# ML estimates (not simulated directly)

[ML-r2SCAN+rVV10 with HSE06 band edges] F-43m ZnTe(110) on F-43m ZrCoBi(110): valence offset (film less substrate) = -0.72 eV
[ML-r2SCAN+U, with HSE06's ε∞] FeInV₂O₈ in P1̄: static permittivity = 15.3
[ML-DFT-r2SCAN] Mo2FePt3 in P4/mmm, (110) surface: surface energy = 2.39 J/m²
[ML-r2SCAN+rVV10] amorphous Lu30In13Se31Te26 (remark: a learned potential made the glass): formation energy = -1.14 eV/atom
[ML-DFT-r2SCAN] HfVAl₂ in P4/mmm, (112) surface plane: work function = 4.20 eV
[ML-r2SCAN with HSE06's shift] amorphous Al₀.₉₃B₀.₀₄Zr₀.₀₃O₁.₅₁₅ (remark: a learned potential made the glass; this method failed a lab check): predicted Tauc gap = 5.73 eV
[ML-r2SCAN+rVV10] Mg₃HgS₄ in C2/c: mean linear thermal expansion at 300 K = 9.1 ppm/K
[ML-DFT-r2SCAN] Rb₁₆CaZn₄P₈ in R3̄m, temperature: 300: mean lattice thermal conductivity with one isotope of each element at 300 K by the Boltzmann equation in r2SCAN = 0.48 W/(m K)
[ML-r2SCAN+rVV10] amorphous Al₀.₁₄Ge₀.₆₃S₀.₂₃ (remark: a learned potential made the glass): density = 4.25 g/cm³
[ML-r2SCAN with HSE06 band edges] BaSi₂ in Pnma, point defect Sc_{Si}, at the defect's most favorable μ limit (remark: further charges may be stable): formation energy with Fermi level in mid gap = 2.22 eV
[ML-DFT-r2SCAN] Sc₂₁AgTe₁₀ in R3̄, (101̄1) surface plane: surface energy = 0.89 J/m²
[ML-DFT-r2SCAN] amorphous Co₀.₉₂P₀.₀₈ (remark: a learned potential made the glass; the modulus is about 15% above a fully relaxed glass's): Young's modulus = 157 GPa